trigonal Fe-Co-Cu-Pd compound Fe15Co10Cu2Pd3(11-20) surface (P-3m1); ML-DFT (r2SCAN); work function 4.81 eV
Zr2Ag on AlGaAs2(110); ML-DFT (r2SCAN); specific interfacial energy -0.55 J/m2
Ag(111) on a SnO2(101) (rutile structure) substrate; ML-r²SCAN+rVV10 (remark: this method failed a lab check); separation work 1.28 J/m2
GaN channel with a Zn0.5Lu0.5O1.07N0.12 dielectric; ML-r²SCAN with hybrid band edges (remark: a learned potential made the glass; this method failed a lab check); electron barrier height 0.27 eV
hexagonal B3Ca7Fe2N7 (P63/m), neutral Fe-site vacancy, Fe-rich; ML-DFT (r2SCAN); formation energy E_f 1.70 eV
La8Sb3AsTe4 (R-3m), (01-18) surface; ML-r²SCAN+rVV10; surface energy 0.67 J/m2
cubic BaBeGaNbO6 (F-43m); ML-PBE0; static relative permittivity 32.7
Si0.15625Ge0.84375/Si on Si0.9375Sn0.0625(001); ML-HSE06 with spin–orbit coupling (remark: this method failed a lab check); CBO (Si relative to Si0.15625Ge0.84375) -0.51 eV
InVO4 (Pban), (010) surface; ML-DFT (r2SCAN); ionization energy 8.10 eV
amorphous Pb0.27Nb0.2Si0.53; ML-r²SCAN+rVV10 (remark: a learned potential made the glass); dens. 6.65 g cm⁻³
tetragonal Ca2Ni7O19PtSn4 (I-42m); ML-r²SCAN+U and HSE06; static relative permittivity 10.4
orthorhombic Ir-Mn-Ga compound Ir2Mn3Ga5 (Cmc21); ML-DFT (PBEsol); incompressibility 155 GPa
amorphous Ge0.23Sb0.09Se0.38S0.3; an ML model of a learned potential; dens. 3.61 g cm⁻³
stack of two NbIrTe4 monolayers; ML-r²SCAN+rVV10 (remark: this method failed a lab check); work of adhesion (W_ad) 0.364 J/m2
cubic GaN(110)/Cu2SnS3(010) interface; ML-r²SCAN+rVV10 with HSE06 band edges; VBO (GaN relative to Cu2SnS3) -1.55 eV
CrAl2Ga2 (Pca21); ML-DFT (r2SCAN); formation enthalpy -0.06 eV/atom
orthorhombic yttrium gallium molybdenum oxide YGaMoO6 (Pna21); ML-DFT (r2SCAN); average electron effective mass 2.8 m_0
tetragonal Ge4InKS2Se8(103) surface (I-4); ML-DFT (r2SCAN); ionization energy 5.63 eV
CaBF5 (P21/c); ML-hybrid DFT (HSE06); predicted E_gap 10.04 eV
ZrRu/Si(110) Schottky junction; ML-r²SCAN with HSE06 band edges (remark: this method failed a lab check); n-type barrier height 0.37 eV
BaBi3As2IrRh6 (Cmcm); ML-hybrid DFT (HSE06); predicted E_gap 0.00 eV
Ni3Si/GaN(000-1) Schottky junction; ML-r²SCAN with HSE06 band edges (remark: this method failed a lab check); n-type barrier height 0.70 eV
cubic gallium aluminum nitride GaAl31N32 (P-43m), Li-on-N substitution; ML-r²SCAN with HSE06 band edges (remark: further charges may be stable); charge-state transition level (0/-1) referenced to the VBM 4.37 eV
stack of two PdCu2Se4 monolayers; ML-r²SCAN+rVV10 (remark: this method failed a lab check); work of adhesion (W_ad) 0.478 J/m2